Crystal	Space group	System	Theory	Remark	Result
monoclinic Al2BrGaGe3Na4O12	Cc, no. 9	(22-1) slab, from the bulk band edges	ML-DFT-r2SCAN	-	ionization energy 7.18 eV
Hf2CO2	P-1	(10-1) surface, from the bulk band edges	ML-DFT-HSE06	-	ionization energy 4.91 eV
orthorhombic Al2HfNi	Cmcm, no. 63	(131) slab	ML-DFT-r2SCAN	-	surface energy 1.99 J/m²
BeTe (110) (F-43m)/CsO (011) (Immm) heterostructure	-	-	ML-r²SCAN+rVV10 with HSE06 band edges	-	Ev(BeTe) - Ev(CsO) -1.04 eV
tetragonal Ag2BiMn2	I4/mmm, no. 139	-	ML-DFT-r2SCAN	-	formation enthalpy 0.04 eV/atom
MgSe/In0.125Al0.875As0.6875Sb0.3125 interface grown on InP(001)	-	-	ML-HSE06+SOC	this method failed a lab check	Ec(In0.125Al0.875As0.6875Sb0.3125) - Ec(MgSe) 0.06 eV
orthorhombic hafnium oxysulfide	Pnma, no. 62	-	ML-DFT-PBEsol	-	incompressibility 136 GPa
CoSnTeO6	P-31c	-	ML-r²SCAN+U	without LO-TO splitting	highest optical phonon frequency at Γ 702 cm-1
orthorhombic CuErP2	Pnma, no. 62	-	ML-r²SCAN+rVV10	-	incompressibility 112 GPa
As17Ge18Se52S13 glass	-	-	an ML model of a learned potential	-	mass density (ρ) 3.79 g/cm3
P63/mmc Zr(10-10) on P63/mmc WS2(0001)	-	-	ML-r²SCAN+rVV10	this method failed a lab check	work of separation 1.69 J/m²
monoclinic C2OV3	C2/m, no. 12	(001) slab	ML-DFT-r2SCAN	-	WF 4.91 eV